Learned estimates of DFT results for materials that may not exist:

[ML-r2SCAN] GaCr3TiSe8 (R3m): vibrational contribution to the free energy at 298 K = -18 meV per atom
[ML-r2SCAN] NiW3P4 (Pm): lowest free-carrier plasma energy = 2.35 eV